{"compound": "amorphous Si68Al18Ge14 oxide", "method": "ML-r²SCAN+rVV10", "remark": "a learned potential made the glass", "density (d) [g/cm3]": 2.51}
{"compound": "BaCa₂WO₆", "space_group": "P2₁/c, monoclinic", "method": "ML-r2SCAN", "ε_s": 24.9}
{"compound": "La₂MgGa₂SiAs₃", "space_group": "Cm, monoclinic", "system": "(51-2) face", "method": "ML-r2SCAN", "work function φ [eV]": 3.73}
{"compound": "Ba6SiGe", "space_group": "P4/mmm", "method": "ML-r2SCAN", "B_0 [GPa]": 17.0}
{"compound": "amorphous Ni89Bi11 oxide", "method": "ML-r2SCAN", "remark": "a learned potential made the glass", "static dielectric constant": 14.5}
{"compound": "BaLaReN₄", "space_group": "P2₁/m, monoclinic", "method": "ML-r2SCAN", "effective mass of holes [m0]": 4.7}
{"compound": "Ti(0001)/BaNb₄O₆(001) junction", "method": "ML-r²SCAN+rVV10", "remark": "this method failed a lab check", "separation work [J m-2]": 2.90}
{"compound": "Sc2Al2GeO8", "space_group": "C2/m", "method": "ML-r2SCAN", "directionally averaged lattice thermal conductivity κ_l at 300 K for a monoisotopic composition (Peierls–Boltzmann equation, r2SCAN) [W/(m·K)]": 17.1}
{"compound": "AgMg₂AlTe₄", "space_group": "I-42m, tetragonal", "system": "(211) face, from the bulk band edges", "method": "ML-r²SCAN+rVV10", "ionization potential [eV]": 5.95}
{"compound": "1L-GeS/As(0001)", "method": "ML-r²SCAN+rVV10 with HSE06 band edges", "remark": "this method failed a lab check", "n-SBH [eV]": 1.28}
{"compound": "YRe₂SiC", "space_group": "Cmcm, orthorhombic", "method": "ML-r2SCAN", "bulk resistivity at room temperature [μΩ cm]": 48}
{"compound": "Ba3Pt2Au3", "space_group": "Cmcm", "system": "(021) surface", "method": "ML-RPBE", "RPBE adsorption energy of CO [eV]": -1.20}